Rough figures, taken from calculations and perturbed at random

A substitutional Al impurity next to a substitutional N impurity in elemental silicon was studied in approximate HSE (remark: at or just beyond a band edge in HSE06), where its (-/2-) defect level above the top of the valence band equals 1.34 eV. Within approximate HSE, S on N's site next to a vacancy of N in wurtzite GaN (P63mc) (remark: S_N–v_N(+4) may not be converged; at or just beyond a band edge in HSE06) is found to have a (4+/2+) defect level above the top of the valence band of -0.76 eV. Within approximate HSE, La on Hf's site next to interstitial Li in monoclinic HfO2 (P21/c) (remark: some electrons of La_Hf–Li_i(-1) may be the host's own; some electrons of La_Hf–Li_i(-2) may be the host's own) is found to have a (-/2-) defect level above the top of the valence band of 5.33 eV. Si on Hf's site next to Ti on Hf's site in HfSiO4 (I41/amd) was studied in approximate HSE, where its (2-/3-) defect level above the top of the valence band equals 5.58 eV.